A neutral vacant Ni site in NiBBi (space group P2_1/m) (Ni-rich) was studied in ML-DFT-r2SCAN, where its formation enthalpy equals 1.51 eV.

the bismuth/a-ZrO2 interface, interfacial oxygen 7 nm⁻² was studied in ML-DFT-r2SCAN (remark: a learned potential made the glass; this method failed a lab check), where its effective work function (EWF) equals 4.94 eV.

P-site C in Sr3BO3P (space group P6_3/mmc) was studied in ML-DFT-HSE06 (remark: further charges may be stable), where its E(-/0) - E_VBM equals 1.81 eV.

Within ML-DFT-HSE06, CrSr2SO6 (space group P-1) is found to have a predicted E_g of 3.32 eV.